Surrogate-model predictions

ML-HSE06 gives the nearest-neighbour pair of substitutional Ta on the Hf site and the Be_i defect in o-HfO2 [Pca21] (remark: shallow levels aren't counted) an energy of the -2/-3 transition above the valence band top of 5.18 eV. ML-predicted HSE06 predicts that Ca on Zr's site next to In on Zr's site in m-ZrO2 (remark: shallow levels aren't counted) has an energy of the -1/-3 transition above the valence band top of 1.67 eV.